Machine-learning estimates, not calculations

1. rhombohedral LaAlO3 (R-3c), Be on La's site next to interstitial vanadium (V, which isn't a vacancy): surrogate HSE06 association energy for (Be_La-vanadium_i)• from Be_La′ + vanadium_i•• (energy cost of separating the pair) 2.01 eV
2. monoclinic Ga2O3 (gallium(III) oxide) (No. 12), C_i migration, β-phase, q = -2: ML-estimated r2SCAN migration barrier 1.56 eV
3. Si (silicon), V_Si-mediated Ta_Si diffusion, q = +2: ML-r2SCAN migration barrier 2.12 eV
4. monoclinic hafnia (No. 14), Na_Hf–C_O center: estimated HSE06 association energy for (C_O-Na_Hf)• from C_O•••• + Na_Hf′′′ (energy cost of separating the pair) 4.01 eV
5. 2H-tungsten disulfide (No. 194), Li_i–Ti_W center: estimated HSE06 association energy for E_F at midgap (energy cost of separating the pair) 1.03 eV
6. GaN (gallium nitride), Y_Ga–C_N center: ML-predicted HSE06 association energy for E_F at midgap (energy cost of separating the pair) -0.43 eV
7. ZnO (zinc oxide), Ti_Zn–Ti_Zn center: ML-estimated HSE06 (remark: shallow levels aren't counted) (+3/+4) defect level above the top of the valence band 1.46 eV
8. beta-silicon nitride, H_i–La_Si center: ML-HSE06 (remark: shallow levels aren't counted) (−2/0) defect level above the top of the valence band 4.23 eV